Compound; Symmetry; Case; Theory; Remark; Result
Ni2Si/AlN(10-10); -; -; ML-r2SCAN with HSE06 band edges; this method failed a lab check; electron barrier 2.71 eV
tetragonal Ba2Mn4Se4SO; P4/mmm; -; ML-DFT-r2SCAN; -; static dielectric constant 17.0
BiSbO4; Cmcm; -; ML-PBEsol+U; -; static dielectric constant 29.8
ML BiOBr supported on Td-WTe2; -; -; ML-r2SCAN+rVV10; -; unrelaxed work of separation 0.21 J/m²
amorphous Si70Nb16Ni14 oxide; -; -; ML-r2SCAN+rVV10; a learned potential made the glass; formation energy -2.83 eV/atom
C20H16N2; P21; -; ML-r2SCAN+rVV10; -; shear modulus 5.0 GPa
monoclinic K3La2PuS6; C2/m; (113)-oriented surface; an ML model of the study of adsorption in HSE06+D4 (starting from r2SCAN+rVV10's structures); -; adsorption energy of CO by HSE06+D4 -0.55 eV
orthorhombic NbPa; Cmmm; (021)-oriented surface; ML-DFT-PBEsol; -; surface energy 2.00 J/m2
orthorhombic HfCdCu2Te2Se2; Imm2; Cd/Cu site exchange, charge: 0; ML-r2SCAN+rVV10; -; energy to exchange two nearby atoms 0.33 eV
tetragonal K2VF4; I4/mmm; -; ML-r2SCAN+U; without LO-TO splitting; highest zone-center phonon 442 cm-1
MoSeS; P63mc; Cl on S's site; ML-r2SCAN+rVV10 with HSE06 band edges; further charges may be stable; transition level above valence band (+1/0) 0.90 eV
Nd2O2S(0001) on top of Ge(110); -; -; ML-r2SCAN+rVV10; this method failed a lab check; work of separation 0.73 J/m²
tetragonal AgAu2GaTe4; I-42m; -; ML-r2SCAN+rVV10; -; formation energy -0.09 eV/atom
Ca2Si3O8; C2/m; interstitial O, in the growth that favours it most; ML-r2SCAN with HSE06 band edges; further charges may be stable; formation energy with Fermi level in mid gap 1.90 eV
Te2SO7(010)/cubic HfO2(110) stack; -; -; ML-r2SCAN+rVV10 with HSE06 band edges; -; valence offset (film less substrate) -3.07 eV
ScZn/Si(111); -; -; ML-DFT-r2SCAN; -; interface energy -0.02 J/m²